# Estimates from a network trained on simulations for materials that may not exist

Q: What does ML-r2SCAN+rVV10 give for a (131)-oriented Cd5SSe2Te2 surface (Cmc21)?
A: The ionization potential is 5.8 eV.

Task: estimate the ML-r2SCAN+rVV10 result for the (001) surface plane of cesium silver zinc chloride CsAgZnCl4 (P-421m).
Answer: ionization potential 4.9 eV

Task: estimate the ML-r2SCAN result for a (010)-oriented O16P4Ra3Sc2 surface (P21/c).
Answer: ionization potential 5.8 eV

Task: estimate the ML-r2SCAN+rVV10 result for the (001) surface plane of thallium silver rubidium selenide Tl2AgRbSe4 (Fddd).
Answer: ionization potential 4.8 eV

Task: estimate the ML-r2SCAN result for the (0001) surface of GaAsO4 (P3121).
Answer: ionization potential 8.4 eV

Q: What does ML-r2SCAN give for the (100) surface plane of lutetium aluminum titanium oxide LuAlTiO5 (C2/c)?
A: The ionization potential is 6.7 eV.

Q: What does ML-r2SCAN+rVV10 give for the (0001) surface plane of sodium zinc arsenide NaZnAs (P63/mmc)?
A: The ionization potential is 2.2 eV.

Q: What does ML-r2SCAN give for the (201) surface plane of magnesium lanthanum indium oxide MgLaInO4 (Pnma)?
A: The ionization potential is 5.3 eV.